Surrogate-model predictions

MoB2(10-14) [R-3m] grown on V3Si(110) [Pm-3n] / surrogate r2SCAN+rVV10 / work of separation W_sep: 4.96 J/m^2
Pt(110) [Fm-3m] grown on Ba2HfS4(001) [I4/mmm] / surrogate r2SCAN+rVV10 (remark: this method failed a lab check: work of separation) / work of separation W_sep: 1.76 J/m^2
Sn(101) [I41/amd] grown on NiMnSb(100) [F-43m] / surrogate r2SCAN+rVV10 / work of separation W_sep: 2.34 J/m^2
Ni3P(101) [I-4] grown on IrO2(100) [P42/mnm] / surrogate r2SCAN+rVV10 / work of separation W_sep: 2.55 J/m^2